Surrogate-model predictions

[ML-estimated HSE06 hybrid DFT] wurtzite AlN (space group P63mc), Fe on Al's site next to O on N's site: binding energy (positive if they attract) (Fermi level at the conduction band's bottom) = 0.65 eV
[ML-HSE06 hybrid DFT] low quartz (silica), carbon–carbon complex (C_Si–C_i): binding energy (positive if they attract) (between neutral defects) = 2.35 eV
[ML-predicted HSE06 hybrid DFT] bixbyite indium oxide (space group Ia-3), calcium–hafnium complex (Ca_In–Hf_In): binding energy (positive if they attract) (Ca_In(0) + Hf_In(+1) → Ca_In–Hf_In(+1)) = 0.25 eV
[ML-estimated HSE06 hybrid DFT] 2H-WSe2 (space group P63/mmc), Ga on W's site next to O on Se's site: binding energy (positive if they attract) (Fermi level at mid-gap) = 0.26 eV
[surrogate HSE06 hybrid DFT] ordered Hf0.5Zr0.5O2 (space group Pc), germanium–hydrogen complex (Ge_Zr–H_i), ordered alloy: binding energy (positive if they attract) (between neutral defects) = 1.3 eV
[ML-predicted HSE06 hybrid DFT] 3C-SiC (space group F-43m), P on Si's site next to S on C's site: binding energy (positive if they attract) (Fermi level at the valence band's top) = -1.47 eV
[estimated HSE06 hybrid DFT] cuprite cuprous oxide, niobium–carbon complex (Nb_Cu–C_i): binding energy (positive if they attract) (between neutral defects) = 2.8 eV
[ML-predicted HSE06 hybrid DFT] MgO (magnesium oxide) (space group Fm-3m), fluorine–oxygen complex (F_O–O_i): binding energy (positive if they attract) (F_O(+1) + O_i(0) → F_O–O_i(+1)) = 0.09 eV
[ML-HSE06 hybrid DFT] cubic yttrium oxide, iron–oxygen complex (Fe_Y–O_i): binding energy (positive if they attract) (Fe_Y(0) + O_i(0) → Fe_Y–O_i(0)) = 0.5 eV
[ML-HSE06 hybrid DFT] rutile SnO2 (space group P42/mnm), Ga on Sn's site next to interstitial vanadium (V, which isn't a vacancy): binding energy (positive if they attract) (Ga_Sn(-1) + vanadium_i(+1) → Ga_Sn–vanadium_i(0)) = 1.11 eV
[ML-HSE06 hybrid DFT] diamond cubic silicon (space group Fd-3m), antimony–copper complex (Sb_Si–Cu_i): binding energy (positive if they attract) (Fermi level at mid-gap) = -0.4 eV
[ML-predicted HSE06 hybrid DFT] ZnTe (space group F-43m), Nb on Zn's site next to P on Te's site: binding energy (positive if they attract) (Fermi level at the valence band's top) = 0.62 eV
[ML-estimated HSE06 hybrid DFT] CuAu-type In0.5Ga0.5As, niobium–tin complex (Nb_In–Sn_In), ordered alloy: binding energy (positive if they attract) (Fermi level at the conduction band's bottom) = 0.04 eV
[ML-HSE06 hybrid DFT] polar orthorhombic hafnium oxide (space group Pca2_1), hydrogen–nitrogen complex (H_i–N_i): binding energy (positive if they attract) (Fermi level at mid-gap) = 0.75 eV
[ML-predicted HSE06 hybrid DFT] beta-gallium oxide (space group C2/m), molybdenum–chromium complex (Mo_Ga–Cr_i): binding energy (positive if they attract) (Mo_Ga(+1) + Cr_i(+2) → Mo_Ga–Cr_i(+3)) = -0.65 eV
[ML-predicted HSE06 hybrid DFT] c-boron arsenide, iron–silicon complex (Fe_B–Si_B): binding energy (positive if they attract) (Fe_B(-1) + Si_B(+1) → Fe_B–Si_B(0)) = 0.48 eV
[ML-predicted HSE06 hybrid DFT] hexagonal gallium nitride, chlorine–gallium complex (Cl_N–Ga_i): binding energy (positive if they attract) (Cl_N(+2) + Ga_i(+3) → Cl_N–Ga_i(+5)) = -2.38 eV
[surrogate HSE06 hybrid DFT] Si2N2O (space group Cmc21), vacancy of N next to a vacancy of O: binding energy (positive if they attract) (between neutral defects) = 0.64 eV
[estimated HSE06 hybrid DFT] tetragonal strontium titanate, carbon–sulfur complex (C_Sr–S_O): binding energy (positive if they attract) (Fermi level at the host's own trapped hole's level) = 1.19 eV
[estimated HSE06 hybrid DFT] alpha-alumina, vacancy–oxygen complex (V_Al–O_i): binding energy (positive if they attract) (v_Al(-1) + O_i(0) → v_Al–O_i(-1)) = 2.64 eV
[ML-HSE06 hybrid DFT] zinc-blende gallium arsenide (space group F-43m), cadmium–zinc complex (Cd_Ga–Zn_Ga): binding energy (positive if they attract) (Cd_Ga(-1) + Zn_Ga(-1) → Cd_Ga–Zn_Ga(-2)) = -0.3 eV
[ML-estimated HSE06 hybrid DFT] zincite (zinc oxide), sulfur–zinc complex (S_O–Zn_O): binding energy (positive if they attract) (between neutral defects) = 0.47 eV
[ML-estimated HSE06 hybrid DFT] cubic diamond (carbon), phosphorus–tellurium complex (P_C–Te_C): binding energy (positive if they attract) (P_C(+1) + Te_C(0) → P_C–Te_C(+1)) = -0.51 eV
[ML-estimated HSE06 hybrid DFT] zinc-blende indium phosphide (space group F-43m), phosphorus–yttrium complex (P_In–Y_In): binding energy (positive if they attract) (P_In(+1) + Y_In(0) → P_In–Y_In(+1)) = 0.18 eV